Machine-learning estimates, not calculations

Task: estimate the estimated HSE06 hybrid DFT result for Lu on Hf's site next to a vacancy of O in HfO2 in Pca21 (remark: shallow levels aren't counted).
Answer: trap depth E$_{c}$ − E$_{t}$ (-/0) 1.71 eV

Task: estimate the surrogate HSE06 hybrid DFT result for a copper–tin defect pair ($\mathrm{Cu_{i}}$–$\mathrm{Sn_{Al}}$) in α-Al$_{2}$O$_{3}$ in R$\bar{3}$c.
Answer: complex binding energy (energy released on pairing) for ($\mathrm{Sn_{Al}}$-$\mathrm{Cu_{i}}$)$^{2-}$ from $\mathrm{Sn_{Al}}^{-}$ + $\mathrm{Cu_{i}}^{-}$ 0.82 eV

Q: What does ML-HSE06 hybrid DFT give for a magnesium–lanthanum defect pair ($\mathrm{Mg_{Zn}}$–$\mathrm{La_{Zn}}$) in OZn?
A: The complex binding energy (energy released on pairing) for neutral pair from neutral constituents is 0.02 eV.

Q: What does ML-predicted HSE06 hybrid DFT give for diffusion of interstitial selenium in monoclinic O$_{2}$Zr (charge state -2)?
A: The migration barrier is 1.92 eV.